Machine-learning estimates, not calculations

1. m-zirconium(IV) oxide, Zr-site In paired with a C interstitial defect: estimated HSE06 binding energy (positive if they attract) (between neutral defects) 3.12 eV
2. ZnSe (space group F-43m), Sn migration by the interstitial mechanism, zinc-blende, charge +4: ML-HSE06 migration barrier 1.77 eV